Output of a DFT surrogate.

With ML-DFT-r2SCAN, we obtain for LaTa6Sn6 (space group Aem2) an interband ε2 (0.75 eV) of 43.4. With ML-DFT-r2SCAN, we obtain for Cu2CdSiSe2S2 (space group Fmm2) a strongest infrared line of 449 cm-1.